Compound & Space group & System & Functional & Remark & Result \\
\hline
amorphous Ta0.47Al0.4Zr0.13O2.035 & - & - & ML-r²SCAN+rVV10 & a learned potential made the glass & Young's modulus E 113 GPa \\
EuCuSF & P4/nmm & - & ML-DFT-HSE06 & - & ε_∞ 5.1 \\
Sc2CaTe3 & Immm & - & ML-r²SCAN+rVV10 & - & predicted energy band gap 0.0 eV \\
Ga5AuCa2 & Amm2 & - & ML-DFT-r2SCAN & - & predicted energy band gap 0.0 eV \\
BiCsTe2 & C2/c & magnesium replacing bismuth (MgBi), optimal growth conditions for forming the defect & ML-r²SCAN+rVV10 with HSE06 band edges & further charges may be stable & defect formation energy E^f for a mid-gap Fermi level 0.5 eV \\
NbNaS6(001) & Cmcm & - & ML-r²SCAN+D4 & - & VBM depth below vacuum 5.1 eV \\
WYO3N & P4_1 & - & ML-DFT-r2SCAN & - & effective mass of holes 5 m_0 \\
MgCo2O4 & Fd-3m & (100) surface & ML-DFT-r2SCAN & - & r²SCAN adsorption energy of O 1.9 eV \\